Estimates, from a fitted model

Columns: ML-estimated room-temperature thermal conductivity [W/(m K)]; ML-estimated atomic volume [Å³]; ML-estimated Debye temperature θ_D [K]
Ca4ZrN4 = 3.7 16.76 469
Hg3Sb1.99S0.01 = 3.8 27.7 108
Cl2CuSbSe = 0.9 23.3 208
CaGa2Se6Ge = 0.8 25.3 223
CuNi4Yb = 34 13.28 347
LaO2 = 6.0 14.99 412
GeLi2Mg = 3.4 16.82 463
CdKLaTe3 = 0.8 36.1 146
Nb2PdS6 = 13 18.96 269
LiSe2Tb = 2.1 23.5 245
O3PtSr = 5.4 12.44 356
Zn0.84Be0.04Sr0.0096Mg0.1104Se = 3.2 22.9 270
Cd0.26Na0.74PO3 (space group Pnma) = 1.6 12.66 436
Cl5HPb2 = 0.49 24.1 150
AgAlBi3PS9 = 0.60 23.1 216
Mn2Si0.21Ge0.79 = 6.3 13.48 389
GaLa3O6 = 2.8 15.77 381
Sc0.11Ga0.89N = 18 11.81 597
MnS5Ti2 = 1.9 18.55 355
FeS3Sc = 2.6 19.20 329
IrNaO4Rb3 = 1.2 19.01 222
Ni4P12Sm = 7.7 14.85 531
Bi2Cl3I6Li3 = 0.37 32.1 143
As2K2S9Tb2 = 1.1 25.5 222
W5As2.4B0.6 = 9 14.85 322
Zr0.62La0.38O1.926 = 2.8 13.66 510
TmFeBi = 2.6 22.4 211
LaSbTe2O = 1.2 27.0 183
CoKSb = 4.4 28.3 185
SSbY2 = 16 25.2 295
Ni5.56Fe3.44S8 (space group Fm-3m) = 7.2 14.72 364
Si7NiO3 = 9 15.34 541